Q: What does ML-r2SCAN meta-GGA give for ordered ZrGa0.5Al1.5 [R-3m, No. 166]?
A: The bulk modulus is 124 GPa.

Q: What does ML-r2SCAN meta-GGA give for YMg8Zn4 [I4/mmm, No. 139]?
A: The formation energy is -0.1 eV per atom.

Task: estimate the ML-r2SCAN+rVV10 with HSE06 band edges result for a BaAu2O4(110)/Gd3BiO3(100) stack (remark: 4f levels left out).
Answer: valence offset (film less substrate) -2.5 eV

Q: What does ML-r2SCAN meta-GGA give for ZnBiScS4 [Imma]?
A: The mean electron effective mass is 0.4 electron masses.

Q: What does ML-r2SCAN+rVV10 give for amorphous AsTeSe (atomic ratio As:Te:Se = 7:47:46) (remark: a learned potential made the glass)?
A: The density is 5.1 g/cm³.

Q: What does ML-r2SCAN+rVV10 give for Zn3Ta2(NH3)12S8·2NH3 [P-1, No. 2]?
A: The predicted band gap is 2.9 eV.

Task: estimate the ML-r2SCAN meta-GGA result for Ca3Cu on amorphous SiO2 (remark: a learned potential made the glass; this method failed a lab check).
Answer: effective work function 3.0 eV

Q: What does ML-HSE06 hybrid DFT give for PtGe3S4 [Pmmm, No. 47]?
A: The predicted band gap is 0.0 eV.

Q: What does ML-r2SCAN meta-GGA give for the ordered PtGe0.5Si0.5(100) surface [P21/c, No. 14]?
A: The work function is 4.8 eV.

Task: estimate the ML-r2SCAN+rVV10 result for Au(001) on MoN-ended MoN(11−20) (δ-MoN structure) (remark: this method failed a lab check).
Answer: work of separation 2.5 J/m²

Q: What does ML-r2SCAN and HSE06 give for LaHPo [P-6m2, No. 187]?
A: The electronic permittivity is 9.

Q: What does ML-r2SCAN meta-GGA give for LiSc(CN2)2 [Pbcn, No. 60]?
A: The formation energy is -0.8 eV per atom.